Compound; Space group; Functional; Result
interface between tantalum diboride and Ga2AsSb (001); -; ML-DFT-r2SCAN; interfacial energy 1.34 J m-2
Ni3BiN; P3, No. 143; ML-DFT-r2SCAN; modulus of rigidity (G) 39.4 GPa